These calculated values have been blurred a little, so none is exact.

What does approximate DFT (r2SCAN) give for the metastable (2+/3+) charge transition level above the VBM of Ta on Sn's site next to a vacancy of O in rutile SnO2 (P42/mnm)? 1.12 eV.
We consider the IrO2 (110)/Cs2ZrCl6 (100) interface (remark: this method failed a lab check: work of separation), for which the approximate r²SCAN+rVV10 separation work is 0.5 J/m^2.
If approximate r²SCAN+rVV10 with HSE06 band edges is used for a ZrSSe/Mo0.5W0.5Se2 heterobilayer (remark: this method failed a lab check: barrier for holes), the resulting VBM of Mo0.5W0.5Se2 relative to ZrSSe is 0.25 eV.
Note on a N–N defect pair (N_O–N_O) in tetragonal rutile SnO2: energy of the lowest-lying structure found with net charge -2 and pair distance 4.12 Å, referenced to the closest pair with approximate DFT (r2SCAN) is about 0.2 eV.
Entry for a Mo–vacancy defect pair (Mo_W–V_S) in tungstenite (WS2) (P63/mmc, no. 194): approximate hybrid DFT (HSE06) complex binding energy (energy released on pairing) for E_F at midgap = -0.38 eV.
[approximate DFT (r2SCAN)] The (0/+) charge transition level above the VBM for an Y–vacancy defect pair (Y_Zr–V_O) in baddeleyite (ZrO2) is about 3.05 eV.
Checked the approximate DFT (r2SCAN) diffusivity activation energy E_A for diffusion of the Nb_Ru-V_Ru complex in Ru and got about 4.6 eV.
Approximate DFT (r2SCAN) predicts the complex binding energy (energy released on pairing) for Be_Al⁰ + Ti_Al⁺ -> (Be_Al-Ti_Al)⁺ for a Be–Ti defect pair (Be_Al–Ti_Al) in AlN to be 0.3 eV.
For reference, the approximate DFT (r2SCAN) energy of the lowest-lying structure found with net charge -2 and pair distance 4.6 Å, referenced to the closest pair for a N–Y defect pair (N_O–Y_Hf) in monoclinic HfO2 is about -0.17 eV.
Note on Si on Ga's site next to Sn on Ga's site in zinc-blende GaAs (F-43m): complex binding energy (energy released on pairing) for neutral defects with approximate hybrid DFT (HSE06) is about -0.10 eV.
For migration of the Fe interstitial in zircon-type ZrSiO4 (charge state 0, unpaired electrons: 2), the E_m along [0 0 1] at the approximate DFT (r2SCAN) level of theory is 0.27 eV.
